HfC (Fm3̄m), Vac_C migration, path: the easiest by ML-r2SCAN on a learned potential's paths → migration barrier 4.73 eV
Li₂NiSiO₄ (Pmn2₁), Vac_O migration, ion charge: -2, path: the easiest by ML-r2SCAN on a learned potential's paths → migration barrier 1.11 eV
CaIn₂As₂O₇ (R32), Vac_O migration, ion charge: -2, path: the easiest by ML-HSE06 on a learned potential's paths → migration barrier 0.60 eV
CaReO₃ (Pnma), Vac_O migration, ion charge: -2, path: the easiest by ML-r2SCAN on a learned potential's paths → migration barrier 1.50 eV